Machine-learning estimates, not calculations

We ran ML-predicted HSE06 on a nearest-neighbor pair of S replacing a N atom and Al replacing a B atom in bulk hexagonal BN and found that its binding energy of the -1 complex is 2.72 eV.
When an extra, interstitial Al atom paired with a Ni interstitial in wurtzite AlN is calculated with ML-predicted HSE06, the pair binding energy for a Fermi level at mid-gap is 0.56 eV.
We ran estimated HSE06 on the W_Zr substitutional defect in the first coordination shell of the La_Zr substitutional defect in monoclinic ZrO2 and found that its binding energy (positive if they attract) (Fermi level at mid-gap) is 0.67 eV.
We ran surrogate HSE06 on the V_Cd-Co_i pair in zinc-blende CdTe and found that its binding energy (attraction positive) for v_Cd(0) + Co_i(+1) → v_Cd–Co_i(+1) is 0.75 eV.
When the Ba_Hf-Li_i pair in HfO2 (space group Pca21) is calculated with ML-estimated HSE06, the defect-pair binding energy for Ba_Hf(-2) + Li_i(+1) → Ba_Hf–Li_i(-1) is 0.64 eV.
When Ga on Al's site next to P on O's site in alpha-Al2O3 (space group R-3c) is calculated with ML-predicted HSE06, the energy gain upon Ga_Al(0) + P_O(+1) → Ga_Al–P_O(+1) is 0.35 eV.
When Sb on the Si sublattice and Zr on the Si sublattice side by side in α-quartz SiO2 is calculated with ML-estimated HSE06, the neutral complex dissociation energy is 0.18 eV.
When the Ni_W substitutional defect immediately neighbouring a single Ti atom replacing W in 2H-WSe2 is calculated with ML-estimated HSE06, the binding energy (positive if they attract) (Fermi level at the valence band's top) is 0.13 eV.